Estimates, from a fitted model

For each compound: ML-estimated atomic volume [Å³]; ML-estimated bulk modulus [GPa]; ML-estimated enthalpy of formation [eV atom⁻¹]
K2H16Pb3C4I8N4 | 19.91, 13.2, -0.40
Nb4CoPIn2 | 17.10, 165, -0.39
SHg3Sr2O8 | 15.56, 74, -1.73
Mn4Ta1.96Nb0.04O9 | 11.66, 153, -2.56
K2Hg3Si2S8 | 25.1, 25.4, -0.79
Er4FeSi12 | 17.05, 108, -0.51
Ca2NBrO2 | 17.86, 43.5, -2.19
ZrTaPSe6 | 24.5, 29.8, -0.83
AsO | 17.43, 15.5, -1.04
F4CaGe3BrO2 [P41212, No. 92] | 18.49, 20.7, -2.30
As4O7 | 15.15, 21.0, -1.37
Ba0.4TiHg0.6O3 | 12.36, 128, -2.70
MgZn12 | 15.40, 71, -0.07
Li9Zn4 | 16.79, 25.0, -0.13
Rb2TiSn6O15 | 14.21, 121, -2.12
Ta2W9N12 | 10.32, 381, -0.47
Bi4Cl2O5 | 18.63, 44.3, -1.33
H3C3BrN2Cl2 | 15.25, 9.4, -0.02
Ga7AlP2O17 | 10.99, 159, -2.47
CoMo4Rb4S15 | 26.6, 18.1, -0.85
Cs2Zn3H2S3O12F4 | 14.18, 29.7, -1.94
K3TbSi3H2S10 | 23.7, 20.7, -1.21
Rb2Tl4Pt3N12O24 | 15.03, 28.2, -0.44
LiMgP0.8V0.2O4 | 10.30, 93, -2.80
C10H26I6N2As | 14.01, 9.4, -0.12
CrScF6 | 14.83, 50, -3.58
H20I3C3O3 | 12.30, 10.4, -0.46
CsHg | 47.2, 8.3, -0.26
Ni0.25Ca0.75Fe2As2 | 16.53, 74, -0.49
MgCuH16Cl4O8 | 10.46, 22.3, -1.13
LiSm2ReO6 [P21/c, No. 14] | 11.95, 128, -2.89
K2GaNiF7 | 13.73, 64, -2.85